Compound, Symmetry, System, Theory, Remark, Result
Cu3SiO5, Pc, "Cu and Si on each other's sites, charge: 0", ML-r²SCAN, -, formation energy of a close antisite pair 2.6 eV
RuY3Sb4, #129, "migration of the Ru vacancy, path: the easiest", ML-r2SCAN on a learned potential's paths, -, migration barrier Em 1.8 eV
WRu on amorphous SiO2, -, -, ML-r²SCAN, a learned potential made the glass; this method failed a lab check, effective workfunction Φ_eff 4.2 eV
Co6Si5Ni7PtS3, #100, -, ML-r²SCAN, -, unscreened plasma frequency 2.4 eV
Al8Ti4MgCa3N16, #121, -, ML-r2SCAN+rVV10, -, shear elastic modulus 72 GPa
Tl6SbAs2S14, #62, -, ML-r2SCAN and r2SCAN+rVV10, -, high-frequency dielectric constant ε∞ 7.0
MgAl2SiAs4, I-42m, (114) surface, ML-RPBE, -, nitrogen adsorption energy calculated with the RPBE functional 0.6 eV
V2Mo2O11, Pmmn, -, ML-HSE, -, high-frequency dielectric constant ε∞ 5.1
In0.4375Ga0.5625As/Al0.9375Ga0.0625As0.75P0.25 on In0.9375Ga0.0625P(110), -, -, ML-HSE06 with spin–orbit coupling, this method failed a lab check, valence band offset of In0.4375Ga0.5625As with respect to Al0.9375Ga0.0625As0.75P0.25 0.5 eV
MnAlSi, Pnma, N on Si's site, ML-r2SCAN with HSE06 band edges, further charges may be stable, acceptor ionization energy (0/-) 0.9 eV
TcTa4Sr11O28, #1, -, ML-HSE, -, estimated band gap 2.6 eV
cubic RbI(100) with a hexagonal WN(10-12) overlayer, -, -, ML-r2SCAN+rVV10 with HSE06 band edges, this method failed a lab check, n-type Schottky barrier height 1.2 eV
AcKTe2, #227, -, ML-r²SCAN, -, "isotopically pure average lattice thermal conductivity at room temperature (r2SCAN, BTE) 2.1 W m-1 K-1"
CaMnTe2, Pmn21, -, ML-HSE, -, high-frequency dielectric constant ε∞ 6.1
amorphous SiO2/HfO2 stack with an oxide layer whose cations are 75% molybdenum and 25% zirconium, -, -, ML-r²SCAN, a learned potential made the glass; this method failed a lab check; the HfO2 is largely crystalline, ΔVT -0.21 V
SnBa2Te2S2, #11, -, ML-r2SCAN+rVV10, without LO-TO splitting, maximum zone-center phonon frequency (no LO-TO splitting) 354 cm⁻¹
ZnHgSb, #142, -, ML-HSE, -, estimated band gap 0.0 eV
WZn3O6, #1, -, ML-r²SCAN, -, estimated band gap 2.6 eV
K2MnTeCl8, #65, -, ML-r2SCAN+U and HSE06, -, static dielectric constant ε0 9
amorphous SiO2/HfO2 stack with an oxide layer whose cations are 75% praseodymium and 25% rubidium, -, -, ML-r²SCAN, a learned potential made the glass; this method failed a lab check; the HfO2 is largely crystalline, ΔVT -0.99 V
Fm-3m Pd(100) on Pnma ZnIn2O4(100), -, -, ML-r2SCAN+rVV10 with HSE06 band edges, this method failed a lab check, n-type Schottky barrier height 0.5 eV
GaTeCl, Pnnm, Mg on Ga's site, ML-r2SCAN+rVV10 with HSE06 band edges, further charges may be stable, acceptor ionization energy (0/-) 0.9 eV
GaCoO3, R32, interstitial O, ML-r2SCAN with HSE06 band edges, further charges may be stable, trap level Et − Ev (+/0) 1.1 eV
La2TeO6, #136, "(001) slab, from the bulk band edges", ML-r2SCAN+U, -, E_vac − E_VBM 5.0 eV